Approximate values from a learned model for materials that may not exist

diindium trioxide [Ia3̄], substitutional Cu impurity at the In site (Cu_In) by ML-r²SCAN with HSE06 band edges (remark: further charges may be stable) => acceptor ionization energy (0/1-) 2.17 eV
C₇H₆FNO [R3], H vacancy (V_H) by ML-HSE06 (remark: further charges may be stable) => acceptor ionization energy (0/1-) 3.72 eV
barium disilicate [C2/c], substitutional Cs impurity at the Ba site (Cs_Ba) by ML-DD-RSH-CAM (remark: further charges may be stable) => acceptor ionization energy (0/1-) 2.82 eV
Be2Sn2As3P [C2], C on As's site by ML-r²SCAN with HSE06 band edges (remark: further charges may be stable) => acceptor ionization energy (0/1-) 0.02 eV
defect-spinel dialuminum trisulfide, substitutional N impurity at the S site (N_S) by ML-r²SCAN with HSE06 band edges (remark: further charges may be stable) => acceptor ionization energy (0/1-) 0.38 eV
lanthanum(III) phosphate [I4₁/a], substitutional C impurity at the P site (C_P) by ML-r²SCAN with HSE06 band edges (remark: further charges may be stable) => acceptor ionization energy (0/1-) 1.98 eV
Ag3 Ga3 Se2 Te4 [C2], substitutional N impurity at the Te site (N_Te) by ML-DD-RSH-CAM (remark: further charges may be stable) => acceptor ionization energy (0/1-) 0.02 eV
B7 In1 P8 [F4̄3m], P vacancy (V_P) by ML-DD-RSH-CAM (remark: further charges may be stable) => acceptor ionization energy (0/1-) 1.03 eV
WSe2 [P63/mmc], O on Se's site by ML-DD-RSH-CAM (remark: further charges may be stable) => acceptor ionization energy (0/1-) 1.68 eV
ordered Mg₀.₇₅Hg₀.₂₅Se [P4̄3m], substitutional Li impurity at the Mg site (Li_Mg) by ML-r²SCAN+rVV10 with HSE06 band edges (remark: further charges may be stable) => acceptor ionization energy (0/1-) 0.65 eV
magnesium aluminium oxide [P2₁/m], Al on the Mg site (Al_Mg) by ML-r²SCAN with HSE06 band edges (remark: further charges may be stable) => acceptor ionization energy (0/1-) 5.95 eV
dysprosium orthoaluminate [Pnma], Dy vacancy (V_Dy) by ML-r²SCAN with HSE06 band edges (remark: further charges may be stable; 4f levels left out) => acceptor ionization energy (0/1-) 1.20 eV
F1 Gd3 Mo4 O16 [P1̄], F on the O site (F_O) by ML-r²SCAN with HSE06 band edges (remark: further charges may be stable) => acceptor ionization energy (0/1-) 4.85 eV
AgInSe2 [I-42d], Ag vacancy by ML-r²SCAN with HSE06 band edges (remark: further charges may be stable) => acceptor ionization energy (0/1-) 0.03 eV
B2 Mg1 Mn2 O6 [R3̄], H at an interstitial site (Hᵢ) by ML-r²SCAN with HSE06 band edges (remark: further charges may be stable) => acceptor ionization energy (0/1-) 2.73 eV
lithium hexafluoroarsenate(V) [R3̄], substitutional Se impurity at the F site (Se_F) by ML-r²SCAN with HSE06 band edges (remark: further charges may be stable) => acceptor ionization energy (0/1-) 6.06 eV
Bi2 In4 O10 S1 Si2 Sr4 [P1̄], native Bi interstitial (Biᵢ) by ML-r²SCAN+rVV10 with HSE06 band edges (remark: further charges may be stable) => acceptor ionization energy (0/1-) 0.85 eV
zinc monoxide [P6₃mc], substitutional F impurity at the O site (F_O) by ML-r²SCAN with HSE06 band edges (remark: further charges may be stable) => acceptor ionization energy (0/1-) 2.93 eV
As14 Rb3 [P2₁/c], substitutional O impurity at the As site (O_As) by ML-r²SCAN+rVV10 with HSE06 band edges (remark: further charges may be stable) => acceptor ionization energy (0/1-) 0.97 eV
As1 Be1 P1 Si1 [Cc], substitutional Co impurity at the Si site (Co_Si) by ML-HSE06 (remark: further charges may be stable) => acceptor ionization energy (0/1-) 0.46 eV
Zn2FeO2N [Cmc21], N on O's site by ML-HSE06 (remark: further charges may be stable) => acceptor ionization energy (0/1-) 1.01 eV
tantalum oxide nitride [C2/m], substitutional W impurity at the Ta site (W_Ta) by ML-HSE06 (remark: further charges may be stable) => acceptor ionization energy (0/1-) 3.20 eV
MoOS [R3m], Nb on Mo's site by ML-HSE06 (remark: further charges may be stable) => acceptor ionization energy (0/1-) 0.12 eV
P-phase copper(I) tetrathiomolybdate, substitutional Ta impurity at the Mo site (Ta_Mo) by ML-HSE06 (remark: further charges may be stable) => acceptor ionization energy (0/1-) 0.47 eV
germanium disulphide [I4₁/acd], S vacancy (V_S) by ML-DD-RSH-CAM (remark: further charges may be stable) => acceptor ionization energy (0/1-) 3.10 eV
yttrium oxysulphate [C2/c], Y on the O site (Y_O) by ML-DD-RSH-CAM (remark: further charges may be stable) => acceptor ionization energy (0/1-) 6.04 eV
Ge2B2O7 [C2], interstitial O by ML-HSE06 (remark: further charges may be stable) => acceptor ionization energy (0/1-) 3.21 eV
B1 Cd1 S2 [I4̄2d], B on the S site (B_S) by ML-HSE06 (remark: further charges may be stable) => acceptor ionization energy (0/1-) 1.14 eV
Na3Sn2ClF6 [R-3c], C on Sn's site by ML-r²SCAN with HSE06 band edges (remark: further charges may be stable) => acceptor ionization energy (0/1-) 3.41 eV
Cu14 Ge1 La2 S16 Sc4 [C2/m], Cu on the Sc site (Cu_Sc) by ML-r²SCAN with HSE06 band edges (remark: further charges may be stable) => acceptor ionization energy (0/1-) 0.18 eV
barium aluminum borate difluoride [P6̄2c], substitutional K impurity at the Ba site (K_Ba) by ML-r²SCAN with HSE06 band edges (remark: further charges may be stable) => acceptor ionization energy (0/1-) 1.67 eV
Ag2 S2 Sn1 Te1 [Imm2], substitutional N impurity at the S site (N_S) by ML-HSE06 (remark: further charges may be stable) => acceptor ionization energy (0/1-) 0.43 eV